Machine-learning estimates, not calculations

At the ML-estimated r2SCAN+rVV10 level, I4/m Ta4N5(001) on Ia-3 AgSbF6(100) (remark: this method failed a lab check: work of separation) shows a work of separation W_sep of 2.77 J/m2.
At the ML-estimated r2SCAN+rVV10 level, cubic FeRh(110) on tetragonal Mo3B2(201) shows a work of separation W_sep of 4.71 J/m2.
At the ML-estimated r2SCAN+rVV10 level, orthorhombic FeB(001) on cubic GaAs(100) (remark: this method failed a lab check: work of separation) shows a work of separation W_sep of 1.99 J/m2.
At the ML-estimated r2SCAN+rVV10 level, tetragonal CoPt(100) on hexagonal Cd(0001) shows a work of separation W_sep of 2.65 J/m2.
According to ML-estimated r2SCAN+rVV10, B-ended W2B(001) with a TiN(001) overlayer (remark: this method has passed no lab check, and failed one on pairs that react) has a work of separation W_sep of 2.18 J/m2.
According to ML-estimated r2SCAN+rVV10, hexagonal BaAgSb(11-20) on trigonal CaMg2Bi2(0001) has a work of separation W_sep of 0.92 J/m2.
At the ML-estimated r2SCAN+rVV10 level, P42/nmc Nb4O5(100) on P6/mmm YB2(10-11) shows a work of separation W_sep of 3.72 J/m2.
At the ML-estimated r2SCAN+rVV10 level, P-3m1 NiTe2(0001) on F-43m ZnSe(111)B (remark: this method failed a lab check: work of separation) shows a work of separation W_sep of 0.49 J/m2.
At the ML-estimated r2SCAN+rVV10 level, tetragonal BaCu2O2(101) on hexagonal BN(0001) shows a work of separation W_sep of 0.33 J/m2.
At the ML-estimated r2SCAN+rVV10 level, MgCO3(10−14) with a Li(110) overlayer (remark: this method failed a lab check: a work of adhesion's change between two substrates) shows a work of separation W_sep of 0.74 J/m2.
At the ML-estimated r2SCAN+rVV10 level, monoclinic Pt3Si(11-1) on monoclinic MoO2(100) shows a work of separation W_sep of 2.3 J/m2.
According to ML-estimated r2SCAN+rVV10, tetragonal ZrS(001) on tetragonal CaMoO4(001) (remark: this method failed a lab check: work of separation) has a work of separation W_sep of 1.36 J/m2.
According to ML-estimated r2SCAN+rVV10, rhombohedral Bi2Te3(0001) on hexagonal MgTe(10-10) has a work of separation W_sep of 0.34 J/m2.
At the ML-estimated r2SCAN+rVV10 level, cubic YP(100) on tetragonal ZrH2(101) shows a work of separation W_sep of 1.32 J/m2.
At the ML-estimated r2SCAN+rVV10 level, Ibam V6Si5(011) on Pnma SnS(100) (remark: this method failed a lab check: work of separation) shows a work of separation W_sep of 1.37 J/m2.
At the ML-estimated r2SCAN+rVV10 level, cubic BaMoO3(100) on orthorhombic Sb2Se3(101) (remark: this method failed a lab check: work of separation) shows a work of separation W_sep of 0.83 J/m2.
According to ML-estimated r2SCAN+rVV10, vacancy-ordered double perovskite Cs2ZrCl6(100) on orthorhombic Ca2Ge(001) has a work of separation W_sep of 0.45 J/m2.
At the ML-estimated r2SCAN+rVV10 level, hcp Os(0001) on rhombohedral Bi(01-12) shows a work of separation W_sep of 2.68 J/m2.
According to ML-estimated r2SCAN+rVV10, Pm-3n V3Sb(111) on P63/mmc Al5C3N(0001) (remark: this method failed a lab check: work of separation) has a work of separation W_sep of 2.62 J/m2.
According to ML-estimated r2SCAN+rVV10, chalcopyrite AgAlTe2(101) on cubic CdTe(110) has a work of separation W_sep of 0.3 J/m2.
According to ML-estimated r2SCAN+rVV10, trigonal Rb2PtC2(11-20) on rhombohedral CaCN2(01-12) has a work of separation W_sep of 0.52 J/m2.
According to ML-estimated r2SCAN+rVV10, bcc K(110) on cubic K2Se(110) (remark: this method failed a lab check: work of separation) has a work of separation W_sep of 0.3 J/m2.
According to ML-estimated r2SCAN+rVV10, P-3m1 Ac2O3(0001) on I222 Ag2BaSnS4(010) has a work of separation W_sep of 0.86 J/m2.
At the ML-estimated r2SCAN+rVV10 level, PbFCl-type BaHBr(001) on trirutile MgSb2O6(001) shows a work of separation W_sep of 0.76 J/m2.